Estimates from a network trained on simulations:

* KNa4LiGd2Br12 in R3: ML-HSE06 estimated band gap 5.17 eV
* Nd6Sc4Ga5EuO24 in I-4c2: ML-HSE06 (remark: 4f levels left out) estimated band gap 3.37 eV
* Li2BaMg2Si2 in R-3m, rhombohedral: ML-HSE06 estimated band gap 0.04 eV
* NaErP2S6 in P-1: an ML model of an optimally tuned hybrid with spin-orbit coupling (remark: 4f levels left out) estimated band gap 4.19 eV